Machine-learning estimates, not calculations

hexagonal Pd<sub>2</sub>Ge(11-21)/monoclinic As<sub>2</sub>Te<sub>3</sub>(100) stack by ML-estimated r²SCAN+rVV10 (remark: this method failed a lab check: work of separation) -> W<sub>sep</sub> 0.9 J/m2
Imm2 Cu2SnTe3(010) on F-43m TiNiSn(110) by ML-estimated r²SCAN+rVV10 (remark: this method failed a lab check: work of separation) -> W<sub>sep</sub> 2.3 J/m2
hexagonal TaB<sub>2</sub>(0001)/cubic ZrB<sub>12</sub>(100) stack by ML-estimated r²SCAN+rVV10 -> W<sub>sep</sub> 5 J/m2
orthorhombic Ru<sub>5</sub>Si<sub>3</sub>(110)/tetragonal LaCuOS(102) stack by ML-estimated r²SCAN+rVV10 (remark: this method failed a lab check: work of separation) -> W<sub>sep</sub> 2 J/m2
TiSi<sub>2</sub>(021) [Cmcm]/cubic SrTe(100) stack by ML-estimated r²SCAN+rVV10 (remark: this method failed a lab check: work of separation) -> W<sub>sep</sub> 0.5 J/m2
rhombohedral PtTe(0001)/cubic ScPt(111) stack by ML-estimated r²SCAN+rVV10 -> W<sub>sep</sub> 1.7 J/m2
cubic CaF<sub>2</sub>(110)/tetragonal Ga<sub>2</sub>Te<sub>5</sub>(101) stack by ML-estimated r²SCAN+rVV10 -> W<sub>sep</sub> 0.5 J/m2
Y(0001) on a fluorite-type CeO<sub>2</sub>(111) substrate by ML-estimated r²SCAN+rVV10 (remark: this method failed a lab check: a work of adhesion's change between two substrates) -> W<sub>sep</sub> 3.1 J/m2
MAX-phase V<sub>2</sub>GaC(0001)/cubic Fe<sub>3</sub>O<sub>4</sub>(111) stack by ML-estimated r²SCAN+rVV10 -> W<sub>sep</sub> 3.9 J/m2
cubic TiN(100)/monoclinic Hf<sub>2</sub>Te(100) stack by ML-estimated r²SCAN+rVV10 -> W<sub>sep</sub> 1.6 J/m2
orthorhombic Y<sub>3</sub>Ge<sub>4</sub>(001)/cubic Ti<sub>2</sub>C(111) stack by ML-estimated r²SCAN+rVV10 -> W<sub>sep</sub> 3.3 J/m2
cubic CoCr<sub>2</sub>O<sub>4</sub>(100)/cubic CuBr(100) stack by ML-estimated r²SCAN+rVV10 -> W<sub>sep</sub> 1.1 J/m2
hexagonal MoN(10-11)/orthorhombic ZrTe<sub>5</sub>(021) stack by ML-estimated r²SCAN+rVV10 -> W<sub>sep</sub> 1.4 J/m2
tetragonal CuInSe<sub>2</sub>(101)/α-GaGeTe(0001) stack by ML-estimated r²SCAN+rVV10 -> W<sub>sep</sub> 0.2 J/m2
orthorhombic LaRh(010)/tetragonal HfO<sub>2</sub>(100) stack by ML-estimated r²SCAN+rVV10 (remark: this method failed a lab check: work of separation) -> W<sub>sep</sub> 1.3 J/m2
cubic YH<sub>2</sub>(111)/cubic CuCl(110) stack by ML-estimated r²SCAN+rVV10 (remark: this method failed a lab check: work of separation) -> W<sub>sep</sub> 1.3 J/m2
monoclinic BiSe<sub>2</sub>(100)/cubic BaF<sub>2</sub>(110) stack by ML-estimated r²SCAN+rVV10 -> W<sub>sep</sub> 0.5 J/m2
cubic TaIr<sub>3</sub>(111)/cubic LaH<sub>2</sub>(111) stack by ML-estimated r²SCAN+rVV10 -> W<sub>sep</sub> 3 J/m2
hexagonal NiSb(10-10)/kagome CoSn(20-21) stack by ML-estimated r²SCAN+rVV10 -> W<sub>sep</sub> 1.6 J/m2
cubic CoSi(111)/orthorhombic Cu<sub>2</sub>GeTe<sub>3</sub>(101) stack by ML-estimated r²SCAN+rVV10 -> W<sub>sep</sub> 2.2 J/m2
hexagonal Mg(10-11)/B2 VTc(110) stack by ML-estimated r²SCAN+rVV10 -> W<sub>sep</sub> 2.8 J/m2
Fddd TiGe2(001)/R-3m RbLaS2(10-14) by ML-estimated r²SCAN+rVV10 (remark: this method failed a lab check: work of separation) -> W<sub>sep</sub> 0.8 J/m2
Fm-3m Fe3Al(110) on Fm-3m Mg2Sn(110) by ML-estimated r²SCAN+rVV10 (remark: this method failed a lab check: work of separation) -> W<sub>sep</sub> 1.9 J/m2
hexagonal Ti(10-10)/B<sub>27</sub>-TiB(101) stack by ML-estimated r²SCAN+rVV10 -> W<sub>sep</sub> 5.4 J/m2
orthorhombic NiGe(001)/orthorhombic LaAsTe(001) stack by ML-estimated r²SCAN+rVV10 (remark: this method failed a lab check: work of separation) -> W<sub>sep</sub> 1.2 J/m2
rhombohedral InBO<sub>3</sub>(10-14)/HfO<sub>2</sub>(001) [Pbca] stack by ML-estimated r²SCAN+rVV10 -> W<sub>sep</sub> 1.3 J/m2
cubic ScAs(100)/hexagonal Ti(10-10) stack by ML-estimated r²SCAN+rVV10 -> W<sub>sep</sub> 2.6 J/m2
Amm2 BaTiO3(010) on Fm-3m CaF2(110) by ML-estimated r²SCAN+rVV10 -> W<sub>sep</sub> 1.2 J/m2
hexagonal NbAu<sub>2</sub>(11-20)/cubic SrTiO<sub>3</sub>(100) stack by ML-estimated r²SCAN+rVV10 (remark: this method failed a lab check: work of separation) -> W<sub>sep</sub> 2.1 J/m2
P4/mmm TiAlN2(001) [rock salt (100)] on P63/mmc Ru(10-10) by ML-estimated r²SCAN+rVV10 -> W<sub>sep</sub> 3.9 J/m2
I4/mmm MoSi2(001) on P-421c Pd4S(001) by ML-estimated r²SCAN+rVV10 -> W<sub>sep</sub> 4.5 J/m2
hexagonal TaSi<sub>2</sub>(0001)/rhombohedral ZnPtF<sub>6</sub>(01-12) stack by ML-estimated r²SCAN+rVV10 (remark: this method failed a lab check: work of separation) -> W<sub>sep</sub> 2 J/m2